| Formula | Symmetry | Functional | Result |
|---|---|---|---|
| N2 Zn3 | No. 194 | ML-HSE06 hybrid DFT | electronic part of the relative permittivity (εel) 7.5 |
| O7 Ti1 W1 Zr1 | No. 3 | ML-HSE06 hybrid DFT | electronic part of the relative permittivity (εel) 4.9 |
| F20 I4 Mg3 Zn9 | No. 160 | ML-HSE06 hybrid DFT | electronic part of the relative permittivity (εel) 2.8 |
| trirutile MgTa2O6 | - | ML-r2SCAN meta-GGA | electronic part of the relative permittivity (εel) 4.6 |
| Ag4 Hf1 S4 | No. 14 | ML-HSE06 hybrid DFT | electronic part of the relative permittivity (εel) 6.3 |
| B8 Bi7 F1 O27 Sr4 Zn1 | No. 146 | ML-r2SCAN meta-GGA | electronic part of the relative permittivity (εel) 4.0 |
| Hg3SbAsS3 | P21/c | ML-r2SCAN meta-GGA | clamped-ion permittivity ε∞ computed with the r2SCAN functional 9 |
| Li3Y(CO3)3 | Ama2 | ML-HSE06 hybrid DFT | electronic part of the relative permittivity (εel) 2.6 |
| Ag3 Li9 P4 Se16 | No. 18 | ML-HSE06 hybrid DFT | electronic part of the relative permittivity (εel) 5.0 |
| F3 H1 Sr1 | No. 187 | ML-PBE0 | electronic part of the relative permittivity (εel) 2.0 |
| LiTl(NO3)2 | C2/m | ML-HSE06 hybrid DFT | electronic part of the relative permittivity (εel) 2.7 |
| wurtzite-stannite Cu2MnSiSe4 | - | ML-r2SCAN meta-GGA | clamped-ion permittivity ε∞ computed with the r2SCAN functional 7.8 |
| Al1 Ge1 Nd1 O6 Sr1 | No. 15 | ML-r2SCAN meta-GGA | clamped-ion permittivity ε∞ computed with the r2SCAN functional 4.0 |
| O5 Rb1 Ti2 | No. 62 | ML-r²SCANh | electronic part of the relative permittivity (εel) 3.6 |
| Al1 In2 O6 V1 | No. 146 | ML-r²SCAN+U and HSE06 | electronic part of the relative permittivity (εel) 4.2 |
| Ge1 S4 Sc2 | No. 62 | ML-r²SCAN and HSE06 | electronic part of the relative permittivity (εel) 7.8 |